ML estimates for materials that may not exist (not simulated directly).

ML-r²SCAN gives Pt with K in solid solution (450 K) a free energy of segregation to grain boundaries of -1.35 eV. ML-r2SCAN+rVV10 with HSE06 band edges predicts that C2221 BaNb2O6(021) on C2/c Li3TaO4(001) has a valence offset (film less substrate) of -0.10 eV. ML-r2SCAN+rVV10 with HSE06 band edges gives the sulfur vacancy (V_S) in PbHgS2 (#227) (in the growth limit that most favours this defect) (remark: further charges may be stable) a formation energy with Fermi level in mid gap of 0.36 eV. ML-r²SCAN predicts that Nb2Co2Zn (101) (#127) has a surface energy of 2.35 J/m2. ML-HSEsol gives TlPbBr3 (#63) a static permittivity of 23.6. ML-r²SCAN gives Ta3Ca on amorphous HfSiO4 (remark: a learned potential made the glass) a unrelaxed work of separation of 2.18 J/m². ML-r²SCAN gives RbMg2InSe4 (Pmn21) (temperature: 300) a mean lattice thermal conductivity with one isotope of each element at 300 K by the Boltzmann equation in r2SCAN of 1.40 W/(m K). ML-r²SCAN predicts that ScPt6Sb (Fm-3m) has a shear modulus of 63 GPa. ML-DD-r2SCANH with spin-orbit coupling predicts that YHfOF5 (I4mm) has an estimated band gap of 10.14 eV. ML-HSE predicts that an oxygen-on-strontium antisite defect (O_Sr) in Sr4Ga2O7 (#14) (remark: further charges may be stable) has a transition level above valence band (0/-1) of 1.76 eV. ML-r²SCAN predicts that CuAu2Zn6 (C2/m) has an energy of formation of -0.12 eV/atom. ML-r2SCAN with HSE06 band edges predicts that the oxygen vacancy (V_O) in Pr2Ti3O9 (#165) (remark: further charges may be stable; 4f levels left out) has a transition level above valence band (0/-1) of 3.60 eV. ML-r²SCAN gives Mg2Rh2P (P4/mbm) a plasma frequency of 4.49 eV. ML-r2SCAN+rVV10 predicts that a two-layer La2TeI2 slab (remark: this method failed a lab check) has a work of separation of 0.206 J/m². ML-r2SCAN+rVV10 predicts that Tl5PdGa3F18 (P321) has an energy of formation of -2.43 eV/atom. ML-HSE gives Li2AgP (110) (#216) (from the bulk band edges) an ionization energy of 3.73 eV. ML-r2SCAN+rVV10 predicts that LaO(O2) (#59) has an estimated band gap of 0.04 eV. ML-r²SCAN gives SrAlInSiGeO8 (#12) a static permittivity of 10.4. ML-r²SCAN gives BiInS3 (#6) an estimated band gap of 1.78 eV. ML-r²SCAN gives melt-quenched amorphous 66.7B2O3·33.3TeO2 (remark: a learned potential made the glass) a static dielectric constant of 6.31. ML-r²SCAN gives TaW2 (#131) a plasma frequency of 5.57 eV. ML-r²SCAN predicts that Ru2SiAs (#14) has a plasma frequency of 2.13 eV. ML-HSE06+SOC predicts that the In0.375Al0.1875Ga0.4375N–Al0.875In0.125N heterointerface, strained to AlN (0001) (remark: this method failed a lab check) has a hole barrier from the first layer into the second of 0.80 eV. ML-r²SCAN gives Al6H3Rh4N11 (#5) (remark: without LO-TO splitting) a top optical phonon of 2532 cm-1.